According to ML-r2SCAN+U, CdMnV2O7 (P-1) has a second-order elastic constant C66 of 34.6 GPa.